compound	space group	method	electrical resistivity at 300 K [μΩ cm]
Mg2Pd	P4/mmm	ML-r²SCAN	6.3
Y3As2Po	C2/m	ML-r²SCAN	27.9
Ba2Pd4PtSn3	P-4m2	ML-r²SCAN	40.6
FeRu3	I4/mmm	ML-r²SCAN	23.7
Sb6YS8	Pmn21	ML-r²SCAN	122
ThPd2Ge2	I4/mmm	ML-PBEsol + SOC	23.7
SmPtSi	Fm-3m	ML-r²SCAN	52
Hf2RuZn	P4/mmm	ML-r²SCAN	20.4
AcMgPb	I4/mmm	ML-GGA-PBEsol	59
W2LaAl	R-3	ML-r²SCAN	102
Ru2GaGe	Fm-3m	ML-r²SCAN	5.9
Hf3ThZr3Mn2N12	P4mm	ML-r²SCAN	52
AlMo	P4/mmm	ML-GGA-PBEsol	14.9
Zn5Si2B5	R-3m	ML-r²SCAN	11.5
Zr2NbC2	P4/mbm	ML-r²SCAN	25.0
SrCo7Pb2W6	Pmma	ML-r²SCAN	67
Sc3Al2Zn2	Cmmm	ML-r²SCAN	37.6
TaGa2Si	I4/mmm	ML-GGA-PBEsol	23.4
Pd6Pt2Sb	Immm	ML-r²SCAN	24.0
HfMn4Si3Ni8	Fm-3m	ML-GGA-PBEsol	39.2
Ba2LaTh3Cu4N6	C2/m	ML-r²SCAN	47
NbPd9Bi2	P4/mmm	ML-r²SCAN	59
CaZn2	Imma	ML-r²SCAN	21.6
Mn2Fe8Co12Ni3B5	Cmcm	ML-GGA-PBEsol	29.9